In0.2Ga1.8HgSe4 exhibits an ML-estimated band gap of 1.9 eV.
Er2Nd2O21Si6Yb2 exhibits an ML-estimated room-temperature thermal conductivity of 2.91 W/(m K).
C4Cs13InN2 exhibits an ML-estimated volume per atom of 39 Å³/atom.
BeF19I3Rb2 exhibits an ML-estimated band gap of 3.8 eV.
KSbTe2 exhibits an ML-estimated band gap of 0.54 eV.
KNa4TbSe4 exhibits an ML-estimated room-temperature thermal conductivity of 0.59 W/(m K).
VOsAs exhibits an ML-estimated room-temperature thermal conductivity of 10.0 W/(m K).
Fe0.45Mn0.55 exhibits an ML-estimated elastic stiffness c_44 of 320 GPa.
As0.8P0.2 exhibits an ML-estimated work function of 4.25 eV.
As2SiSr exhibits an ML-estimated bulk modulus of 56 GPa.
N2Zn exhibits an ML-estimated bulk modulus of 100 GPa.
CaZn0.8Sr0.2Ge exhibits an ML-estimated shear modulus of 34.1 GPa.